According to ML-r2SCAN+rVV10 shifted to the HSE06 gap, RbHfO<sub>2</sub>S (P-1) has a maximum theoretical PV efficiency for a 0.5-micrometer-thick absorber (direct absorption only) of 0 %.